Estimates, from a fitted model

Columns: ML-estimated melting point T_m [kelvins]; ML-estimated highest phonon frequency [cm⁻¹]; ML-estimated enthalpy of formation [eV/atom]; ML-estimated bulk modulus [GPa]
TcNCl₄: 409, 1095, -0.51, 11.1
KNdO2 [R-3m]: 2127, 430, -2.93, 76
Rb₃TbI₆ [Fm-3m]: 951, 150, -1.68, 10.6
Cd3GaSi3As7: 1152, 419, -0.23, 73
OCl [Aea2]: 149, 932, -0.14, 6.4
FeGeF7: 726, 703, -2.59, 24.3
Mn₂Pb: 1067, 200, 0.09, 58
Cs₃GdBr₆: 1006, 171, -2.15, 13.9
Cr₂ZrO₅: 2512, 749, -2.89, 195
Cs2SeBr6 [Fm-3m]: 903, 220, -1.08, 14.0
Os2H2O5: 1284, 1670, -0.99, 181
ZrCCl8: 359, 1157, -1.16, 8.5
CuCo: 1378, 267, 0.07, 155
BaGa₂O₄ (barium gallate): 1849, 808, -2.59, 82
Ti₃Os: 2003, 312, -0.39, 168
Y₂Te₃ (diyttrium tritelluride): 1798, 178, -1.61, 39.1
BaNa₂Mg(VO₄)₂: 1424, 908, -2.73, 71
Os₂Mg₃ [I4/mmm]: 1549, 360, -0.03, 124
SbBaSe3: 1070, 222, -1.11, 28.4
YbRu: 1623, 197, -0.29, 116
Tl4PbO7: 1215, 583, -0.88, 128
Bi₂Te₁.₉Se₁.₁: 899, 151, -0.21, 39.0
La5Ho3Sn6Rh3: 1598, 189, -0.91, 71
NiO₂ (nickel(IV) oxide): 1279, 653, -0.77, 75